# Learned estimates of DFT results for real and hypothetical materials (not calculations)

Compound; Symmetry; Method; Vibrational free energy (200 K) [meV/atom]
orthorhombic SrKAsO₄; #19; ML-r2SCAN meta-GGA; 44.5
monoclinic BeK₂H₄; #14; ML-r2SCAN meta-GGA; 109.6
monoclinic MgYB₅O₁₀; #14; ML-r2SCAN+rVV10; 112.6
cubic SnAu₄Ca; #216; ML-r2SCAN meta-GGA; -30.2